Crystal; Space group; Case; Functional; Remark; Result
KCaAsTe3; Pm; -; ML-HSE; -; estimated bandgap 1.14 eV
non-crystalline Si0.56La0.44O1.187N0.396; -; -; ML-r2SCAN+rVV10; a learned potential made the glass; ρ 4.62 g cm⁻³
Nb-Mo-Ir compound Nb2MoIr; P4/mmm; (100) facet; ML-r²SCAN; -; WF 3.91 eV
Zr12GaSn3; I4/mmm; -; ML-r²SCAN; -; ΔH_f -0.38 eV per atom
protactinium hafnium molybdenum oxide (PaHfMoO6); P-31c; -; ML-r2SCAN+U; -; valence-band hole effective mass 5.2 m₀
Ti3SnO8; P2; interstitial H; an ML model of the study of a defect (r2SCAN, against HSE06's band edges, with one trapped carrier's self-interaction removed); further charges may be stable; defect formation energy for a midgap Fermi level, minimized over the allowed atomic chemical potentials -0.56 eV
interface between Tl and Cd2SeTe(110); -; -; ML-r²SCAN; -; interfacial energy 0.18 J/m2
Cu-Au compound Cu3Au8; P21; -; ML-r²SCAN; -; estimated bandgap 0.00 eV
SrInS2Br; P21/m; -; ML-r2SCAN+rVV10; -; estimated bandgap 2.64 eV
Pd12Al3Sb; P4/mmm; -; ML-r²SCAN; -; plasma energy ħω_p 3.44 eV
boron; Im-3m; isolated Co solute atom; ML-r²SCAN; -; impurity solution energy relative to its pure element 0.93 eV
non-crystalline 40.8B2O3-47.9MgO-11.3SiO2 (mol%); -; -; ML-r²SCAN; a learned potential made the glass; zero-frequency dielectric constant 5.79
Cu2TeS; Pca21; -; ML-r²SCAN; -; incompressibility 72 GPa
ScGa3C3; P63/mmc; V on Ga's site; ML-DD-RSH-CAM; further charges may be stable; (0/+) level relative to the valence band maximum 0.31 eV
Hf2MgAl3; P63/mmc; (10-10) surface; ML-r²SCAN; -; WF 3.82 eV
LaBe5BrN4; P63/mcm; at 300 K; ML-r²SCAN; -; isotope-pure lattice thermal conductivity (LTC) 12.7 W/m·K
gadolinium yttrium bismuth oxide (Gd3YBi4O12); Pcca; -; ML-r²SCAN; -; conduction-band effective mass 0.58 m₀
thallium chromium sulfide (Tl2CrS4); I-42m; -; ML-r2SCAN and r2SCAN+rVV10; -; optical permittivity ε_opt 8.01
GaAs–In0.9375Ga0.0625As0.5P0.5 heterointerface grown on InP(001); -; -; ML-HSE06 with spin–orbit coupling; this method failed a lab check; conduction band offset (In0.9375Ga0.0625As0.5P0.5 relative to GaAs) -0.15 eV
Zn-Ti-Ga compound ZnTi5Ga6; R-3m; -; ML-r²SCAN; -; plasma energy ħω_p 3.21 eV
H16C14SClO2; P-421m; -; ML-r²SCAN; -; optical dielectric constant calculated with r2SCAN 2.82
a-Sr0.8Ba0.2O/4H-SiC interface; -; -; ML-r2SCAN with hybrid band edges; "a learned potential made the glass; this method failed a lab check"; conduction band offset (Sr0.8Ba0.2O1 relative to 4H-SiC) -0.75 eV
yttrium iron boride (Y2Fe5B4); Fmmm; -; ML-r²SCAN; -; plasma energy ħω_p 2.43 eV
Fr6Sr2Si3SnTe13; Ama2; -; ML-r2SCAN+rVV10; -; valence-band hole effective mass 1.84 m₀